# Approximate values from a learned model for possibly hypothetical materials

[ML-r2SCAN+rVV10 with HSE06 band edges] monoclinic HgCd₂Se₃ in Cc, substitutional La impurity at the Hg site, Δμ at the growth limit of lowest defect ΔHf (remark: further charges may be stable): defect formation enthalpy with the Fermi energy at midgap = 1.1 eV
[ML-r²SCAN] monoclinic Ce₃HfCu₂Ge₄O₁₄ in C2/m: modulus of rigidity = 45 GPa
[ML-HSE] monoclinic KC₄As₅ in P2₁/c, vacant C site (remark: further charges may be stable): charge-state transition level (+/0) referenced to the VBM = 0.2 eV
[ML-r²SCAN] a-SiO₂–BaO–Al₂O₃ (63.8 mol% SiO₂, 29.8 mol% BaO, 6.4 mol% Al₂O₃) (remark: a learned potential made the glass): zero-frequency dielectric constant = 8
[ML-r2SCAN+rVV10] tetragonal TaMoN(001)/cubic Si(111) junction (remark: this method failed a lab check): work of separation per unit area = 2.0 J m-2
[ML-r²SCAN] rhombohedral Pd₄Al₃Si₂ in R3̄m: electrical resistivity at 300 K = 13 micro-ohm cm
[ML-r2SCAN with HSE06 band edges] AlN(0001̄)/TiAl interface (remark: this method failed a lab check): electron Schottky barrier = 1.2 eV
[ML-r2SCAN+rVV10] Ni₂B(101)–Ag(001) interface (remark: this method failed a lab check): interface separation energy = 2.7 J m-2
[ML-HSE] cubic CdS in F4̄3m, substitutional Al impurity at the Cd site (remark: further charges may be stable): charge-state transition level (+/0) referenced to the VBM = 2.1 eV
[ML-r²SCAN] monoclinic ScNi₃Ga₂ in C2/m: modulus of rigidity = 57 GPa
[ML-r2SCAN+U] monoclinic CaZr₇Fe₁₃Mo₈O₅₁ in C2/c: enthalpy of formation = -2.4 eV atom⁻¹
[ML-r2SCAN with HSE06 band edges] Er on 3C-SiC(001) (remark: this method failed a lab check; 4f levels left out): electron Schottky barrier = 0.4 eV
[ML-GGA-PBEsol] orthorhombic LuV₂Tl in Pmma: modulus of rigidity = 35 GPa
[ML-r²SCAN] (31̄2̄1) rhombohedral Rb₄P₂O₇ surface in R3: γ_surf = 0.3 J m-2
[ML-r2SCAN+rVV10] (1 1 0) monoclinic Sn₂MoO₄ surface in Pm: γ_surf = 0.6 J m-2
[an ML model of a dielectric-dependent hybrid + spin-orbit coupling] PbTiO3/Ba0.5Pb0.5SnO3 on AgTaO3(001) (remark: this method failed a lab check): ΔEv (PbTiO₃ relative to Ba₀.₅Pb₀.₅SnO₃) = 1.0 eV
[ML-HSE] orthorhombic Tb₆Sc₃NiSe₁₄ in Imm2 (remark: 4f levels left out): estimated band-gap energy = 1.2 eV
[ML-r²SCAN] amorphous SiO2/HfO2 with an oxide layer of 50% Ga and 50% Ge (remark: a learned potential made the glass; this method failed a lab check; the HfO2 is largely crystalline): threshold voltage shift ΔVth = 0.07 V
[ML-HSE] (1 0 1) tetragonal Rb₄RhO₅ surface in I4, from the bulk band edges: ionization energy = 4.1 eV
[ML-r²SCAN] monoclinic HfTa₂O₇ in Cm: hole effective mass mp* = 3 m₀
[ML-HSE] triclinic Pa₂Al₂TePb₂O₉ in P1: estimated band-gap energy = 2.3 eV
[ML-r²SCAN] rhombohedral Y₆CoO₁₂ in R3̄, T = 300 K: kL (no isotope scattering) = 4 W/(m·K)
[ML-HSE] amorphous As31Si22S47 (remark: a learned potential made the glass): estimated bandgap without tail states = 2.8 eV
[ML-HSE06, on the structure from r2SCAN+U] rhombohedral FeGa(LaO₃)₂ in R3̄: high-frequency dielectric constant ε∞ = 4.8
[ML-HSE06 + spin-orbit coupling] ZnSeTe (62.5% Te)/InAlAs (37.5% In) heterojunction (substrate: ZnSe₀.₁₈₇₅Te₀.₈₁₂₅(110)) (remark: this method failed a lab check): ΔEv (ZnSe₀.₃₇₅Te₀.₆₂₅ relative to In₀.₃₇₅Al₀.₆₂₅As) = -0.1 eV
[ML-r2SCAN+U] KRb7Ba8U8O32 in C2: compression modulus = 87 GPa
[ML-r²SCAN] orthorhombic BaPt₂ in Cmmm: estimated band-gap energy = 0.0 eV
[ML-r2SCAN+rVV10, without spin-orbit coupling, averaged at 300 K, over all directions] orthorhombic Li₃CaMg₂In₃Te₉ in I222: average effective mass of holes = 0.8 m₀
[ML-r²SCAN] hexagonal Ag in P6₃/mmc, scandium dissolved at low concentration: E_sol relative to the pure solute element = -0.4 eV
[ML-HSE] trigonal K₂Mo₆Se₃S₃ in P3̄: estimated band-gap energy = 0.0 eV
[ML-r²SCAN] face-centered cubic Au, manganese dissolved at low concentration: E_sol relative to the pure solute element = -0.9 eV
[ML-r²SCAN] a-Bi₂O₃–Ta₂O₅–TiO₂ (45.8 mol% Bi₂O₃, 23.7 mol% Ta₂O₅, 30.5 mol% TiO₂) (remark: a learned potential made the glass): zero-frequency dielectric constant = 27